Machine-learning estimates, not calculations

Compound, Case, Functional, Remark, Transition level above valence band (+3/+2) [eV]
baddeleyite-type HfO2, B-for-Hf substitution complexed with a Si-for-Hf substitution, ML-predicted HSE06, shallow levels aren't counted, 0.09